Approximate values: calculated results with some random noise added.

Entry for BaWO₄(001) on top of NiO(100): approximate r²SCAN+rVV10 with HSE06 band edges valence band offset ΔE_v (positive if lower in the substrate) = -2.1 eV.
Property: valence band offset ΔE_v (positive if lower in the substrate); system: AlGaAs₂(100) [zincblende (110)] on top of Bi₂In₄S₉(001); approximate r²SCAN+rVV10 with HSE06 band edges value: about 1.7 eV.
The valence band offset ΔE_v (positive if lower in the substrate) for KNbO₃(010) on top of Pb₂O₃(100), according to approximate r²SCAN+rVV10 with HSE06 band edges, is -1.69 eV.
Based on approximate r²SCAN+rVV10 with HSE06 band edges, the valence band offset ΔE_v (positive if lower in the substrate) for 6H SiC(101̄0) on top of Ba₂ZrO₄(001) is estimated at 1.34 eV.
For the valence band offset ΔE_v (positive if lower in the substrate) for P-6m2 InSe(0001) on Fm-3m CaO(100), the approximate r²SCAN+rVV10 with HSE06 band edges value is about -0.29 eV.
For Fd-3m Ge(110) on Cmcm BaCu4S3(011), we find the approximate r²SCAN+rVV10 with HSE06 band edges valence band offset ΔE_v (positive if lower in the substrate) to be about 0.6 eV.
Q: What is the approximate r²SCAN+rVV10 with HSE06 band edges valence band offset ΔE_v (positive if lower in the substrate) for YNiSb(100) on top of Ge(100)? A: 0.0 eV.
Here the valence band offset ΔE_v (positive if lower in the substrate) for trigonal Si₃N₄(101̄0) on top of Na₂S(110) is given by approximate r²SCAN+rVV10 with HSE06 band edges as about -0.70 eV.
The short answer is that the approximate r²SCAN+rVV10 with HSE06 band edges valence band offset ΔE_v (positive if lower in the substrate) for cubic CsPbBr₃(110) on top of AlInN₂(100) [wurtzite (11-20)] is about 1.3 eV.
